Properties predicted by machine learning (not first-principles results)

We ran ML-r²SCAN on the Mo/diamond(100) interface and found that its interface energy per unit area is 4.08 J/m^2. We ran ML-r²SCAN on VB2 on AlGaSb2(001) and found that its interface energy per unit area is 1.60 J/m^2. When the Nb₃Te₄/diamond(111) interface is calculated with ML-r²SCAN, the interface energy per unit area is 3.62 J/m^2. When NbAu2 on 4H-SiC(0001) is calculated with ML-r²SCAN, the interface energy per unit area is 1.75 J/m^2. When the VP/GaN(101̄0) interface is calculated with ML-r²SCAN, the interface energy per unit area is 1.95 J/m^2. We ran ML-r²SCAN on the TiSe/BP(001) interface and found that its interface energy per unit area is 1.19 J/m^2. When the LaOs₂/InP(100) interface is calculated with ML-r²SCAN, the interface energy per unit area is -1.37 J/m^2. We ran ML-r²SCAN on the ScH₂/F-terminated diamond(110) interface and found that its interface energy per unit area is -4.65 J/m^2. We ran ML-r²SCAN on the V₃Ge/InAlP₂(001) interface and found that its interface energy per unit area is 0.30 J/m^2. When the Co₂B/AlN(0001) interface is calculated with ML-r²SCAN, the interface energy per unit area is 2.90 J/m^2. We ran ML-r²SCAN on the Sc₅Si₃/Si(100) interface, with Ca segregation and found that its interface energy per unit area is 0.66 J/m^2. We ran ML-r²SCAN on the Au₃Cu/Si(100) interface, with Sc segregation and found that its interface energy per unit area is 0.10 J/m^2. When ScNiGa2 on SiGe(110) is calculated with ML-r²SCAN, the interface energy per unit area is 0.65 J/m^2. When the NbO/N-terminated diamond(110) interface is calculated with ML-r²SCAN, the interface energy per unit area is 3.28 J/m^2. We ran ML-r²SCAN on the Mo₂N/GaN(0001̄) interface and found that its interface energy per unit area is 1.16 J/m^2. When the Mg/ZnTe(001) interface is calculated with ML-r²SCAN, the interface energy per unit area is -0.42 J/m^2.